Compound	Symmetry	Method	m_h* [mₑ]
N₁₇H₁₂Co₄S	P1̄, #2	ML-r2SCAN+rVV10	9.6